Estimates, from a fitted model

Columns: ML-estimated bandgap [eV]; ML-estimated bulk modulus [GPa]; ML-estimated Debye temperature Θ_D [K]; ML-estimated total thermal conductivity [W/(cm K)]
Te0.99Y0.01O2 is 3.6, 48, 236, 0.022
Ag2BeSe4Sn is 1.6, 52, 202, 0.0069
Ga2K2S6Sn is 2.6, 22, 221, 0.012
B2Br2O5Tm2 is 5.8, 66, 291, 0.028
BiLiSe2 is 0.21, 40, 204, 0.008
BaLa0.05K2Ta1.95O7 is 3.8, 100, 390, 0.018
Ni0.75Hg0.25O is 1.9, 160, 332, 0.057
FeSi0.03C0.97O3 is 3.5, 120, 517, 0.040
Sb1.97In0.03S3 is 1.7, 27, 211, 0.011
Cu1.99Zn1.03Sn0.9108Ge0.0792Se4 is 1.0, 62, 250, 0.034
Sr4MnTa0.7Nb0.3O8 is 1.9, 130, 424, 0.017
FeHoSr2Te5 is 0.39, 39, 183, 0.0065
Cs19Se19Cd7C4H19O4 is 2.5, 15, 132, 0.0057
La4Nd3Ni2O20V3 is 2.1, 130, 402, 0.019
tetragonal Ba2CrMgO6 [I4/m] is 1.5, 120, 434, 0.033
AlRbS4Sn is 3.0, 19, 204, 0.012
tetragonal Ba0.42Sr1.58ZnWO6 [I4/m] is 3.6, 140, 359, 0.022
Zn0.96Se0.04O is 3.2, 140, 420, 0.15
Zn0.16Mg0.84Y2O4 is 5.7, 140, 531, 0.036
monoclinic Cu0.995Pr0.005O [C2/c] is 1.5, 110, 341, 0.070
Sr2Fe6S11 is 0.63, 40, 269, 0.030
Sn0.25Ti0.75H6Cl4O3 is 3.3, 13, 233, 0.013
Bi1.93Sb0.07Te3 is 0.17, 35, 161, 0.014
Cd3H2S4 is 2.9, 32, 198, 0.018
C4CuN4Pt is 3.4, 39, 205, 0.036
Gd5KO9Pb is 4.1, 110, 334, 0.014
K3NbO4 is 4.8, 37, 277, 0.017
monoclinic Co2Te3I0.2O7.8 [C2/c] is 3.4, 42, 270, 0.016
Ca0.94Sr0.06NbNO2 is 2.2, 150, 505, 0.030
B5K3NiO10 is 3.9, 56, 460, 0.031
GaIn5S18Zn9 is 3.0, 55, 285, 0.033
Pb2Ba0.96Cd0.04S4 is 1.7, 32, 176, 0.0064